Properties predicted by machine learning for known or invented materials (not calculations)

With ML-r2SCAN meta-GGA, we obtain for the (2 2 1) surface plane of CuAuTe<sub>2</sub> (C2/m) a surface energy of 0.2 J/m2.